# A fitted model's guesses for possibly hypothetical materials

ML-HSE06 predicts that a scandium substitutional on zirconium (Sc_Zr) in cubic W2ZrO8 (P213) (remark: further charges may be stable) has a transition level ε(0/-) measured from the VBM of 1.18 eV. ML-r2SCAN with HSE06 band edges gives a nitrogen substitutional on sulfur (N_S) in triclinic Sc2S3 (P-1) (remark: further charges may be stable) a transition level ε(0/-) measured from the VBM of 0.13 eV. ML-HSE06 gives a fluorine substitutional on sulfur (F_S) in triclinic PuSc2Tl3S6 (P-1) (remark: further charges may be stable) a transition level ε(0/-) measured from the VBM of 1.84 eV. ML-r2SCAN+rVV10 with HSE06 band edges gives a thallium vacancy (V_Tl) in monoclinic Tl3BSe3 (P21/m) (remark: further charges may be stable) a transition level ε(0/-) measured from the VBM of 0.03 eV.